Predictions of a model fitted to DFT for possibly hypothetical materials

At the ML-DFT-r2SCAN level, tetragonal BaCaSb₄P₄ (space group P-4b2) shows a vibrational free energy (600 K) of -180 meV/atom.

According to ML-r2SCAN+rVV10, trigonal Nb₇AlV₇Ga₇As (space group P3m1) has a vibrational free energy (600 K) of -121 meV/atom.

At the ML-DFT-r2SCAN level, tetragonal Cu₂CdSnSe₄ (space group I-42m) shows a vibrational free energy (600 K) of -201 meV/atom.

According to ML-DFT-r2SCAN, trigonal Pt₂Be (space group P-3m1) has a vibrational free energy (600 K) of -135 meV/atom.

At the ML-DFT-r2SCAN level, rhombohedral Ba₉Si₈Rh₄C₄ (space group R3m) shows a vibrational free energy (600 K) of -152 meV/atom.

At the ML-r2SCAN+U level, monoclinic BaNi(TeO₃)₂ (space group C2/c) shows a vibrational free energy (600 K) of -95 meV/atom.

At the ML-r2SCAN+U level, orthorhombic SeO(PO₄) (space group P2₁2₁2₁) shows a vibrational free energy (600 K) of -9 meV/atom.

According to ML-DFT-r2SCAN, Ca7TiSi3Se2S12 (space group P3m1) has a vibrational free energy (600 K) of -118 meV/atom.

At the ML-DFT-r2SCAN level, monoclinic Li₄CoFeS₄ (space group Pc) shows a vibrational free energy (600 K) of -97 meV/atom.

According to ML-r2SCAN+U, Mg7Pb3O13 (space group Amm2) has a vibrational free energy (600 K) of -45 meV/atom.

According to ML-r2SCAN+rVV10, monoclinic Si₂SeO₃ (space group Cm) has a vibrational free energy (600 K) of -27 meV/atom.

At the ML-r2SCAN+U level, orthorhombic Mg₂FeSeO₆ (space group Amm2) shows a vibrational free energy (600 K) of -22 meV/atom.

According to ML-DFT-r2SCAN, orthorhombic ScOs₂N₃ (space group Immm) has a vibrational free energy (600 K) of -48 meV/atom.

At the ML-r2SCAN+U level, hexagonal KGe₂V₃O₉ (space group P6₃/mmc) shows a vibrational free energy (600 K) of -40 meV/atom.

According to ML-DFT-r2SCAN, Ca13Np2ZnN14 (space group P-1) has a vibrational free energy (600 K) of -70 meV/atom.

According to ML-r2SCAN+rVV10, orthorhombic Rb₂P₂S₆ (space group Immm) has a vibrational free energy (600 K) of -143 meV/atom.